{"compound": "hexagonal MgBe3TiB3N3O18", "space_group": "No. 188", "method": "ML-r²SCAN, quasi-harmonic to first order", "mean linear thermal expansion coefficient at 300 K from r2SCAN [ppm/°C]": 2.2}
{"compound": "Ca5Ge3 deposited on c-BN(001)", "method": "ML-r²SCAN with HSE06 band edges", "remark": "this method failed a lab check", "electron barrier height [eV]": 3.36}
{"compound": "trigonal Mg2NiZr", "space_group": "No. 156", "system": "(01-14) slab", "method": "an ML model of the study of adsorption in HSE06 (starting from r²SCAN's structures)", "hydrogen adsorption energy calculated with the HSE06 hybrid functional [eV]": -0.88}
{"compound": "CdHgTe2", "space_group": "I4/mcm", "system": "(101) surface", "method": "ML-DFT (r2SCAN)", "surface energy γ [J/m^2]": 0.16}